Machine-learning estimates, not calculations

ML-predicted HSE06 predicts that a nearest-neighbor pair of a W_Hf substitution and a Si atom occupying an O site in m-HfO2 has a defect-pair binding energy for Si_O(+4) + W_Hf(+2) → Si_O–W_Hf(+6) of -0.76 eV. ML-predicted HSE06 predicts that Ge on Si's site next to Na on Si's site in 4H-SiC has a pair binding energy for a Fermi level at the valence band's top of -0.01 eV.